Surrogate-model predictions

We ran ML-predicted r2SCAN+rVV10 on Ag(111) on a Nb2C(01−11) substrate (remark: this method has passed no lab check, and failed one on pairs that react) and found that its ideal work of separation is 2.42 J/m^2.
We ran ML-predicted r2SCAN+rVV10 on Fm-3m Ir(110) on P63mc CdS(10-10) (remark: this method failed a lab check: work of separation) and found that its ideal work of separation is 1.94 J/m^2.
We ran ML-predicted r2SCAN+rVV10 on Fd-3m YIr2(110) on Fm-3m Pd(110) and found that its ideal work of separation is 4.81 J/m^2.
We ran ML-predicted r2SCAN+rVV10 on Nb2Se(100) (C2/m) grown on PdS(110) (P42/m) (remark: this method failed a lab check: work of separation) and found that its ideal work of separation is 2.25 J/m^2.
We ran ML-predicted r2SCAN+rVV10 on Sc2C(01-11) (P-3m1) grown on Ni2B(101) (I4/mcm) and found that its ideal work of separation is 3.71 J/m^2.
When SrGa4(101) (I4/mmm) grown on Ni3Ge(111) (Pm-3m) is calculated with ML-predicted r2SCAN+rVV10, the ideal work of separation is 2.73 J/m^2.
We ran ML-predicted r2SCAN+rVV10 on Fe3Si(100) (Fm-3m) grown on V3Sb(100) (Pm-3n) and found that its ideal work of separation is 4.44 J/m^2.
When V3B4(001) (Immm) grown on Mo3Si(100) (Pm-3n) is calculated with ML-predicted r2SCAN+rVV10, the ideal work of separation is 4.75 J/m^2.
When Ti2InN(0001) (P63/mmc) grown on PtGe(011) (Pnma) is calculated with ML-predicted r2SCAN+rVV10, the ideal work of separation is 3.72 J/m^2.
We ran ML-predicted r2SCAN+rVV10 on LaRh2(110) (Fd-3m) grown on SiGe(110) (F-43m) (remark: this method failed a lab check: work of separation) and found that its ideal work of separation is 3.37 J/m^2.
We ran ML-predicted r2SCAN+rVV10 on BeO(11-20) (P63mc) grown on ScNiBi(110) (F-43m) and found that its ideal work of separation is 0.54 J/m^2.
We ran ML-predicted r2SCAN+rVV10 on YSi(001) (Cmcm) grown on TiO2(101) (I41/amd) (remark: this method failed a lab check: work of separation) and found that its ideal work of separation is 1.28 J/m^2.
When NdGa2(10-11) (P6/mmm) grown on ScGe2(010) (Cmcm) is calculated with ML-predicted r2SCAN+rVV10, the ideal work of separation is 2.31 J/m^2.
When P-6m2 TaN(10-10) on I4/mcm Mo5Si3(110) is calculated with ML-predicted r2SCAN+rVV10, the ideal work of separation is 2.57 J/m^2.
We ran ML-predicted r2SCAN+rVV10 on AcH2(111) (Fm-3m) grown on Au(111) (Fm-3m) and found that its ideal work of separation is 2.34 J/m^2.
We ran ML-predicted r2SCAN+rVV10 on PdSb2(111) (Pa-3) grown on Ti3AlC2(0001) (P63/mmc) and found that its ideal work of separation is 3.37 J/m^2.
We ran ML-predicted r2SCAN+rVV10 on LaPd3(110) (Pm-3m) grown on MoN(10-10) (P63mc) and found that its ideal work of separation is 2.9 J/m^2.
We ran ML-predicted r2SCAN+rVV10 on TmMg(110) (Pm-3m) grown on Ta2N(11-2-1) (P-31m) and found that its ideal work of separation is 3.13 J/m^2.
We ran ML-predicted r2SCAN+rVV10 on P-3m1 Ta2C(0001) on F-43m BN(111)B (remark: this method failed a lab check: work of separation) and found that its ideal work of separation is 3.1 J/m^2.
When Fd-3m LaPt2(110) on Im-3m Ta(110) is calculated with ML-predicted r2SCAN+rVV10, the ideal work of separation is 3.86 J/m^2.
When HfSi(001) (Pnma) grown on LaPb3(110) (Pm-3m) is calculated with ML-predicted r2SCAN+rVV10, the ideal work of separation is 1.81 J/m^2.
When YPtSb(110) (F-43m) grown on BeF2(01-11) (P3121) is calculated with ML-predicted r2SCAN+rVV10, the ideal work of separation is 1.05 J/m^2.
We ran ML-predicted r2SCAN+rVV10 on Bi2MoO6(110) (Pca21) grown on BeAl2O4(100) (Pnma) and found that its ideal work of separation is 1.71 J/m^2.
We ran ML-predicted r2SCAN+rVV10 on AuSn4(110) (Ccce) grown on PrMg(110) (Pm-3m) and found that its ideal work of separation is 1.99 J/m^2.